Surrogate-model predictions

We ran estimated r²SCAN+rVV10 on Fm-3m Cu(100) on Pca21 HfO2(110) (remark: this method failed a lab check: work of separation) and found that its work of separation is 1.52 J m-2.

We ran estimated r²SCAN+rVV10 on a film of Fd-3m TiW(110) [bcc (110)] on P-4m2 HgCdTe2(112) [zincblende (110)] (remark: this method failed a lab check: work of separation) and found that its work of separation is 2.25 J m-2.